Calculated results with some random noise added

With approximate r²SCAN, we obtain for Ni migration by the interstitial mechanism in BN in P63/mmc (hexagonal, charge 0) a migration barrier (within the (0 0 1) plane) of 0.17 eV.
Calculations on Mn migration by the interstitial mechanism in Al2O3 in R-3c (corundum, charge +1) with approximate r²SCAN (remark: At the highest saddle the closed shell isn't the lowest electronic state; If the spin changes on the way, to 4 unpaired electrons, the barrier in r2SCAN could be as low as 2.69 eV; If the spin changes on the way, to 4 unpaired electrons, the barrier in HSE06 could be as low as 2.47 eV; If the spin changes on the way, to 2 unpaired electrons, the barrier in r2SCAN in the smaller cell could be as low as 3.43 eV) yield a migration barrier (within the (0 0 1) plane) of 4.11 eV.
Calculations on interstitial gold diffusion in bulk 2H-MoS2 in P63/mmc (1+ charge state) with approximate HSE (remark: r2SCAN's barrier changed by -0.11 eV from the smaller supercell to the larger, so it may not be converged in the cell's size) yield a migration barrier (within the (0 0 1) plane) of 0.17 eV.
Calculations on Cu migration by the interstitial mechanism in GeO2 in P3121 (α-quartz, charge +1) with approximate r²SCAN yield a migration barrier (along [0 0 1]) of 0.14 eV.
Calculations on interstitial chlorine diffusion in diamond-cubic Si in Fd-3m (1+ charge state) with approximate HSE (remark: The program warned of excitonic_instability at the lowest form or on the highest hop, so an electronic state may not be the lowest; At the highest saddle the closed shell isn't the lowest electronic state) yield a migration barrier (in all three dimensions) of 2.8 eV.
With approximate HSE, we obtain for interstitial chlorine diffusion in zinc-blende ZnS in F-43m (1- charge state) a migration barrier (in all three dimensions) of 0.22 eV.
Calculations on Au migration by the interstitial mechanism in HfO2 in P21/c (monoclinic, charge +3) with approximate HSE yield a migration barrier (in all three dimensions) of 4.02 eV.